Calculated results with some random noise added

We ran approximate r2SCAN on the As interstitial, q = -1 in garnet Y3Al5O12 (remark: In r2SCAN a form with the displaced host atom further from the guest, or the host further rearranged, lies up to 0.4 eV below the lowest compact form; The lowest form's or the saddle's largest moves, in the smaller cell and then in HSE06, add up to over 0.8 Å, so HSE06's value is less sure) and found that its migration barrier (in all three dimensions) is 0.95 eV.

When interstitial Na diffusion in SnO2 [P42/mnm] (rutile, charge +1) is calculated with approximate r2SCAN, the diffusion barrier (along [0 0 1]) is 0.15 eV.

When diffusion of Ta-site vanadium via Ta vacancies in WC-type TaN [P-6m2] is calculated with approximate r2SCAN, the migration barrier (within the (0 0 1) plane) is 4.29 eV.

When mobile interstitial Si, q = +4 in Ga2O3 [C2/m] (β-phase) is calculated with approximate HSE06 (remark: In r2SCAN a form with the displaced host atom further from the guest, or the host further rearranged, lies up to 0.2 eV below the lowest compact form), the kinetic barrier to long-range diffusion (along [0 0 1]) is 1.36 eV.

When K migration by the interstitial mechanism in GaN [P63mc] (wurtzite, charge +1) is calculated with approximate r2SCAN, the diffusion barrier (within the (0 0 1) plane) is 0.35 eV.

When N(S) diffusing via V(S) in charge state +1 in MoS2 (bulk 2H) is calculated with approximate HSE06 (remark: In r2SCAN, at the highest saddle, a mostly empty level lies below the host's valence edge, so the defect may not quite hold this charge there), the activation energy for migration (within the (0 0 1) plane) is 3.58 eV.

We ran approximate HSE06 on H interstitial in the +1 charge state in Hf0.5Zr0.5O2 in hafnia's polar orthorhombic form, with Hf and Zr in alternate (001) planes and found that its diffusion barrier (within the (0 1 0) plane) is 1.13 eV.

When migration of interstitial Zn in InGaAs2 [P-4m2] (ordered zinc-blende, charge +2) is calculated with approximate HSE06, the migration energy (within the (0 0 1) plane) is 0.03 eV.

We ran approximate r2SCAN on F migration by the interstitial mechanism in TiN [Fm-3m] (rock-salt) and found that its rate-limiting migration barrier (in all three dimensions) is 1.2 eV.

We ran approximate HSE06 on the Sn interstitial, q = +4 in In2O3 [Ia-3] (bixbyite) (remark: In r2SCAN a form with the displaced host atom further from the guest, or the host further rearranged, lies up to 0.9 eV below the lowest compact form; The r2SCAN search in 320 sites also met a path whose top is at only about 1.4 eV; The lowest form's or the saddle's largest moves, in the smaller cell and then in HSE06, add up to over 0.8 Å, so HSE06's value is less sure) and found that its rate-limiting migration barrier (in all three dimensions) is 1.04 eV.

We ran approximate r2SCAN on W_Mo + V_Mo complex in Mo [Im-3m] (bcc) and found that its migration enthalpy (in all three dimensions) is 2.01 eV.

When vacancy-mediated vanadium diffusion on the Ti sublattice in rock-salt TiC [Fm-3m] is calculated with approximate r²SCAN (remark: The search reached its limit of time before it had tried every likely hop, so a lower path is likelier than usual; The C atoms round a vacancy of Ti can bond to each other in many ways, of which a search meets only some), the 3D migration barrier is 5.02 eV.